Estimated by a model fitted to DFT

Compound & Method & Remark & Result \\
\hline
P-AuBr(001)/tetragonal Pb$_2$ZrTiO$_6$(110) [perovskite (100)] interface & surrogate r2SCAN+rVV10 & - & work of separation per unit area 0.35 J/m² \\
fcc Ag(100)/C49 ZrSi$_2$(010) interface & surrogate r2SCAN+rVV10 & - & work of separation per unit area 2.35 J/m² \\
cubic MgAg(110)/α-Ti$_2$Se(100) interface & surrogate r2SCAN+rVV10 & - & work of separation per unit area 2.13 J/m² \\
cubic DyH$_2$(110)/orthorhombic Rh$_2$O$_3$(010) interface & surrogate r2SCAN+rVV10 & this method failed a lab check: work of separation & work of separation per unit area 3.98 J/m² \\
orthorhombic FeB(110)/orthorhombic Ba$_3$P$_4$(110) interface & surrogate r2SCAN+rVV10 & this method failed a lab check: work of separation & work of separation per unit area 1.33 J/m² \\
trigonal NiTe$_2$(0001)/orthorhombic YAlO$_3$(110) interface & surrogate r2SCAN+rVV10 & this method failed a lab check: work of separation & work of separation per unit area 0.42 J/m² \\
fcc Al(111)/cubic Mg$_2$Sn(110) interface & surrogate r2SCAN+rVV10 & this method failed a lab check: work of separation & work of separation per unit area 1.09 J/m² \\
tetragonal Hf$_2$Si(211)/hexagonal CaAgP(10$\bar{1}$0) interface & surrogate r2SCAN+rVV10 & this method failed a lab check: work of separation & work of separation per unit area 2.74 J/m² \\
fcc Ni(110)/orthorhombic Ti$_9$Se$_2$(010) interface & surrogate r2SCAN+rVV10 & - & work of separation per unit area 3.58 J/m² \\
CuZn(110)–Mo-terminated MoB$_2$(0001) (rhombohedral MoB$_2$ type) interface & surrogate r2SCAN+rVV10 & this method has passed no lab check, and failed one on pairs that react & interface separation energy 3.91 J/m² \\
cubic VN(100)/orthorhombic Ru$_5$Si$_3$(010) interface & surrogate r2SCAN+rVV10 & - & work of separation per unit area 2.01 J/m² \\
hexagonal Mo$_2$GaC(10$\bar{1}$2)/zircon-type CaCrO$_4$(100) interface & surrogate r2SCAN+rVV10 & this method failed a lab check: work of separation & work of separation per unit area 1.45 J/m² \\
orthorhombic IrGe(001)/hexagonal YB$_2$(10$\bar{1}$0) interface & surrogate r2SCAN+rVV10 & - & work of separation per unit area 3.78 J/m² \\
rhombohedral LaCuO$_3$(11$\bar{2}$0)/rhombohedral Ba$_3$Nb$_2$O$_8$(0001) interface & surrogate r2SCAN+rVV10 & this method failed a lab check: work of separation & work of separation per unit area 0.72 J/m² \\
cubic PtAl(110)/hexagonal Mg(10$\bar{1}$0) interface & surrogate r2SCAN+rVV10 & - & work of separation per unit area 2.78 J/m² \\
I4/m Hf5Te4(110) on Fm-3m BaO(100) & surrogate r2SCAN+rVV10 & this method failed a lab check: work of separation & work of separation per unit area 1.03 J/m² \\
bcc Na(110)/tetragonal Nb$_{21}$S$_8$(110) interface & surrogate r2SCAN+rVV10 & - & work of separation per unit area 1.2 J/m² \\
Im-3m Cr(100) on I-42d CuPN2(101) & surrogate r2SCAN+rVV10 & this method failed a lab check: work of separation & work of separation per unit area 2.85 J/m² \\
body-centered tetragonal In(001)/NaTl-type LiGa(100) interface & surrogate r2SCAN+rVV10 & - & work of separation per unit area 1.22 J/m² \\
orthorhombic ZrTe$_5$(010)/hexagonal NbSi$_2$(10$\bar{1}$0) interface & surrogate r2SCAN+rVV10 & - & work of separation per unit area 1.23 J/m² \\
antiperovskite Na$_3$OCl(100)/orthorhombic Pb$_3$O$_4$(100) interface & surrogate r2SCAN+rVV10 & - & work of separation per unit area 0.89 J/m² \\
Zr(0001) on N-ended Ti3AlN(001) (antiperovskite structure) & surrogate r2SCAN+rVV10 & this method has passed no lab check, and failed one on pairs that react & interface separation energy 3.61 J/m² \\
tetragonal ZnSnP$_2$(110)/tetragonal K$_2$HgO$_2$(001) interface & surrogate r2SCAN+rVV10 & - & work of separation per unit area 0.34 J/m² \\
orthorhombic Fe$_3$Al$_2$Si$_4$(021)/rock-salt ErAs(100) interface & surrogate r2SCAN+rVV10 & - & work of separation per unit area 1.78 J/m² \\
TiN(001) on K-ended KMgF3(001) (cubic perovskite structure) & surrogate r2SCAN+rVV10 & this method failed a lab check: a work of adhesion's change between two substrates & interface separation energy 0.35 J/m² \\
hexagonal Ti$_5$Si$_3$(0001)/cubic BaF$_2$(111) interface & surrogate r2SCAN+rVV10 & this method failed a lab check: work of separation & work of separation per unit area 1.42 J/m² \\
L12 VRh$_3$(100)/cubic ZnSe(100) interface & surrogate r2SCAN+rVV10 & this method failed a lab check: work of separation & work of separation per unit area 2.33 J/m² \\
hexagonal Re(10$\bar{1}$0)/trigonal CaMg$_2$Sb$_2$(0001) interface & surrogate r2SCAN+rVV10 & this method failed a lab check: work of separation & work of separation per unit area 1.96 J/m² \\
orthorhombic FeB(210)/trigonal IrGe$_4$(10$\bar{1}$0) interface & surrogate r2SCAN+rVV10 & - & work of separation per unit area 2.27 J/m² \\
trigonal La$_2$O$_3$(0001)/cubic Li$_2$Te(111) interface & surrogate r2SCAN+rVV10 & - & work of separation per unit area 0.75 J/m² \\
fcc Pt(100)/trigonal La$_2$O$_3$(01$\bar{1}$1) interface & surrogate r2SCAN+rVV10 & this method failed a lab check: work of separation & work of separation per unit area 1.51 J/m² \\
Cmcm CrB(111) on P4/mmm PdHg(101) & surrogate r2SCAN+rVV10 & - & work of separation per unit area 2.47 J/m² \\